Compound & Symmetry & System & Method & Remark & Result \\
\hline
junction between Ge and Al₀.₄₃₇₅Ga₀.₅₆₂₅As₀.₃₇₅P₀.₆₂₅, (001) orientation, at the in-plane lattice constant of ZnSe & - & - & ML-HSE06 + spin-orbit coupling & this method failed a lab check & Ev(first layer) - Ev(second layer) 1.08 eV \\
AuSn₄(001) with a CaSe(100) overlayer & - & - & ML-r²SCAN+rVV10 & this method failed a lab check & work of separation (WoS) 0.58 J/m2 \\
Pd & Fm-3m & dilute Ru solute & ML-DFT (r2SCAN) & - & enthalpy of dissolution of the solute from its elemental form 0.49 eV \\
Ac2AlN3 & P213 & - & ML-r²SCANh & - & low-frequency dielectric constant 32.2 \\
GeSi₂O₆ & Pm, no. 6 & vacancy on the O sublattice & ML-r²SCAN with HSE06 band edges & further charges may be stable & (+1/0) donor level above the valence band 1.75 eV \\
1L MoSe₂ on a Cu(111) electrode & - & - & ML-r²SCAN+rVV10 & - & unrelaxed work of separation W_sep 0.91 J/m2 \\
Hf2Au on 4H-SiC(000-1) & - & - & ML-r²SCAN with HSE06 band edges & this method failed a lab check & electron barrier height 1.06 eV \\
MgZnTe₂ & P-4m2, no. 115 & Nb incorporated on the Te sublattice & ML-r²SCAN+rVV10 with HSE06 band edges & further charges may be stable & (0/-1) acceptor level above the valence band 1.39 eV \\